Learned estimates of DFT results for real and hypothetical materials (not calculations):

With ML-r2SCAN, we obtain for Co3Zn5 [Fmmm] a formation energy per atom of 0.0 eV atom⁻¹.

Calculations on VGe2/Si(110), with segregated Se with ML-r2SCAN with HSE06 band edges (remark: this method failed a lab check) yield an electron Schottky barrier of 0.3 eV.

With ML-r2SCAN+rVV10 with HSE06 band edges, we obtain for the AuSn4(010)/RbErO2(0001) interface (remark: this method failed a lab check; 4f levels left out) an electron Schottky barrier of 4.4 eV.

With ML-r2SCAN+rVV10, we obtain for rhombohedral Rb3SnTe3 (01-18) [R32] a surface energy of 0.3 J m⁻².

With ML-r2SCAN+rVV10, we obtain for glassy zirconium-nitrogen-hydrogen (59 at.% Zr, 34 at.% N and 7 at.% H, 2.318 g/cm3) (remark: a learned potential made the glass) a per-atom formation energy of -1.2 eV atom⁻¹.

Calculations on hexagonal Sr2CoSi3 [P6/mmm] with ML-r2SCAN yield a free-carrier plasma frequency of 2.6 eV.

With ML-r2SCAN+rVV10, we obtain for a Ni(001)/HfN(001) stack (remark: this method failed a lab check) an ideal work of separation of 3.7 J m⁻².

With ML-r2SCAN, we obtain for amorphous Bi63Sb16Se21 (remark: a learned potential made the glass) an ε(0) of 40.

With ML-r2SCAN+rVV10, we obtain for SiC2N4(111) with a hexagonal CdSe(10-10) overlayer (remark: this method failed a lab check) an ideal work of separation of 0.7 J m⁻².

Calculations on H(i) in monoclinic LaY3CrMo3N12 [P2/c] (defect formation energy minimized over growth conditions) with ML-r2SCAN with HSE06 band edges (remark: further charges may be stable) yield a defect formation energy E^f for a mid-gap Fermi level of 0.2 eV.

With ML-r2SCAN, we obtain for MgHgP2O7 [P-1] an effective mass of a hole (m*h) of 4 m0.

With an ML model of a dielectric-dependent hybrid with spin–orbit coupling, we obtain for β-Al0.75In0.25GaO3/β-Al0.75In0.5Ga0.75O3 on β-Al1.25In0.25Ga0.5O3(−201) (remark: this method failed a lab check) a VBO (first layer − the second layer) of -0.3 eV.

With ML-r2SCAN, we obtain for orthorhombic UOsBi [Pnna] a free-carrier plasma frequency of 1.4 eV.

Calculations on monoclinic Na2Ba3(CN2)4 (10-1) [P21/c] with ML-r2SCAN yield a surface energy of 0.5 J m⁻².

Calculations on melt-quenched amorphous tungsten-boron-carbon (64 at.% W, 15 at.% B and 21 at.% C, 2.415 g/cm3) with ML-r2SCAN (remark: a learned potential made the glass) yield an ε(0) of 17.

With ML-r2SCAN+rVV10, we obtain for orthorhombic Ac4IBr3Cl8 [P21212] a predicted band gap Eg of 4.6 eV.

With ML-r2SCAN+rVV10, we obtain for orthorhombic Y8Tc3Pd4Rh (100) [Cmc21] an E_vac − EF of 3.4 eV.

With ML-r2SCAN+rVV10, we obtain for monoclinic Na4YbSi2Te6 (001) [C2] a valence band maximum below the vacuum level of 2.8 eV.

With ML-r2SCAN, we obtain for Mg3ZnSc8Se16 [P2/m] a static dielectric constant of 21.

Calculations on LaNiSi2 [Cmcm] with ML-r2SCAN yield a ρ(300 K) of 23 uOhm cm.

With ML-HSE06, we obtain for rhombohedral GdHoH2F4 [R-3] (remark: 4f levels left out) a predicted band gap Eg of 6.0 eV.

Calculations on hexagonal InF3 [P6/mmm] with ML-r2SCAN yield a static dielectric constant of 5.2.

Calculations on the (11-20) surface of ScAlS2O6 [R3] with ML-r2SCAN+U yield a surface energy of 0.6 J m⁻².

Calculations on the interface of GaAs0.875P0.125 with In0.3125Al0.1875Ga0.5P, pseudomorphic on Al0.8125Ga0.1875As(001) with ML-HSE06 with spin–orbit coupling (remark: this method failed a lab check) yield a CBO (second layer − the first layer) of 0.2 eV.